Rough figures, taken from calculations and perturbed at random.

Density functional theory with approximate DFT-r2SCAN puts the ΔE_seg (deepest site) for Si in Co at 700 K at about -0.48 eV.
The approximate DFT-HSE06 prediction for the binding energy of the complex (positive = bound) for (V_O–H_i)′ formed from V_O^× + H_i′ of the vacancy–hydrogen complex (V_O–H_i) in monoclinic ZrO2 (P21/c) is about 0.96 eV.
Note that the approximate r²SCAN with HSE06 band edges electron Schottky barrier for Ta2Co on SiGe (100) (remark: this method failed its lab check) is about 0.72 eV.
For the fluorine–nitrogen complex (F_O–N_O) in anatase TiO2 (I41/amd) (remark: F_O–N_O(+8) may not be converged), approximate DFT-HSE06 gives the metastable (+7/+8) defect level above the top of the valence band as about 1.57 eV.
Here the ΔΦ_Bn for the sulfur impurity in a cavity of the amorphous Ti0.50(Si,Ge)0.50 overlayer at its contact with the Si0.5Ge0.5 substrate (site 2, neighbouring 1 Ti, 2 Ge and 2 Si, sample 5) is given by approximate r²SCAN (VASP, relaxed) as about 0.1 eV.
As for substitutional Mg on Ge or Si sites at the Ge/Si(111) interface (impurity sheet density 1.95×10¹⁴ cm⁻²), the segregation energy from bulk Ge with approximate DFT-HSE06 comes out at 0.08 eV.
For the oxygen–oxygen complex (O_S–O_S) in 2H-WS2 (P63/mmc), the approximate DFT-HSE06 binding energy of the complex (positive = bound) for neutral defects is about 0.23 eV.
We report the approximate r²SCAN+rVV10 with HSE06 band edges valence band lineup (MoTe2 measured from MoTeS) for a MoTeS/MoTe2 heterobilayer (remark: this method failed a lab check: barrier for holes) as 1.08 eV.
The approximate DFT-r2SCAN result for the energy of the interstitial configuration at the interface, measured from the primary interface site of Br_i at the Ge/Si0.25Ge0.75(001) heterointerface (impurity sheet density 1.59×10¹⁴ cm⁻²) (remark: the alloy is an ordered stand-in) is about -0.01 eV.
Turning to interstitial O next to interstitial O in alpha-Al2O3 (R-3c) (remark: the host may rearrange around O_i(+2)), the approximate DFT-HSE06 binding energy of the complex (positive = bound) for Fermi level at the valence band maximum amounts to 0.24 eV.
Evaluating the (−1/0) defect level above the top of the valence band for the carbon–zinc complex (C_O–Zn_Ga) in monoclinic Ga2O3 with approximate DFT-r2SCAN gives 2.43 eV.
